{"formula": "P4/nmm AgLaOS(001) grown on Fd-3m MgAl₂O₄(100)", "xc": "ML-r2SCAN+rVV10 with HSE06 band edges", "barrier height for holes going from AgLaOS to MgAl₂O₄ [eV]": 2.90}
{"formula": "Pm-3m CsBr(110) grown on P-62m SrP(10-10)", "xc": "ML-r2SCAN+rVV10 with HSE06 band edges", "barrier height for holes going from CsBr to SrP [eV]": -3.95}
{"formula": "P-3m1 MgCl₂(0001) grown on Pm-3m RbAu(110)", "xc": "ML-r2SCAN+rVV10 with HSE06 band edges", "barrier height for holes going from MgCl₂ to RbAu [eV]": -5.91}
{"formula": "Pm-3m Ca₃PN(110) grown on Fm-3m ErP(100)", "xc": "ML-r2SCAN+rVV10 with HSE06 band edges", "remark": "4f levels left out", "barrier height for holes going from Ca₃PN to ErP [eV]": 0.67}
{"formula": "Fd-3m Ca₂Ta₂O₇(110) grown on P3₂21 SiO₂(10-10)", "xc": "ML-r2SCAN+rVV10 with HSE06 band edges", "barrier height for holes going from Ca₂Ta₂O₇ to SiO₂ [eV]": 2.55}
{"formula": "Fm-3m CaF₂(110) grown on Cmc2₁ HfGeTe₄(010)", "xc": "ML-r2SCAN+rVV10 with HSE06 band edges", "barrier height for holes going from CaF₂ to HfGeTe₄ [eV]": -4.41}
{"formula": "Pnma GeS(001) grown on Cmc2₁ Si₂N₂O(110)", "xc": "ML-r2SCAN+rVV10 with HSE06 band edges", "barrier height for holes going from GeS to Si₂N₂O [eV]": 2.00}
{"formula": "R-3m Ba₃As₂O₈(0001) grown on F-43m InP(110)", "xc": "ML-r2SCAN+rVV10 with HSE06 band edges", "barrier height for holes going from Ba₃As₂O₈ to InP [eV]": -1.77}
{"formula": "P2₁/c SrNb₂O₆(010) grown on P-3m1 Ge₂Sb₂Te₅(0001)", "xc": "ML-r2SCAN+rVV10 with HSE06 band edges", "barrier height for holes going from SrNb₂O₆ to Ge₂Sb₂Te₅ [eV]": -3.01}
{"formula": "Fm-3m BaO(100) on P21/c Ca3WO6(001)", "xc": "ML-r2SCAN+rVV10 with HSE06 band edges", "barrier height for holes going from BaO to Ca₃WO₆ [eV]": 1.23}
{"formula": "R-3 Y6WO12(01-12) on Pca21 ZrO2(100)", "xc": "ML-r2SCAN+rVV10 with HSE06 band edges", "barrier height for holes going from Y₆WO₁₂ to ZrO₂ [eV]": 0.72}
{"formula": "Pnma NdBO3(101) on R-3m RbErS2(0001)", "xc": "ML-r2SCAN+rVV10 with HSE06 band edges", "remark": "4f levels left out", "barrier height for holes going from NdBO₃ to RbErS₂ [eV]": -3.30}
{"formula": "F-43m AlSb(110) on Cmcm Al2TiO5(010)", "xc": "ML-r2SCAN+rVV10 with HSE06 band edges", "barrier height for holes going from AlSb to Al₂TiO₅ [eV]": 3.70}
{"formula": "R-3c AlF₃(0001) grown on P4₂/mnm GeO₂(100), lattice match 2", "xc": "ML-r2SCAN+rVV10 with HSE06 band edges", "barrier height for holes going from AlF₃ to GeO₂ [eV]": -2.46}
{"formula": "F-43m InP(110) grown on I4₁/amd ZrSiO₄(100)", "xc": "ML-r2SCAN+rVV10 with HSE06 band edges", "barrier height for holes going from InP to ZrSiO₄ [eV]": 3.49}
{"formula": "Pnma YF₃(010) grown on P4₂/mnm GeO₂(110), lattice match 2", "xc": "ML-r2SCAN+rVV10 with HSE06 band edges", "barrier height for holes going from YF₃ to GeO₂ [eV]": -2.73}